Machine-learning estimates for possibly hypothetical materials (not calculations):

ML-r2SCAN+rVV10 with HSE06 band edges run on Cu3Au(111)/BaWO4(001) finished: n-type Schottky barrier height = 2.30 eV
ML-r2SCAN+rVV10 run on Cu2Ni4Te10Se (P-42m), interchange of one Ni atom and one Te atom, charge: 0 finished: antisite pair formation energy (nearby sites) = 2.43 eV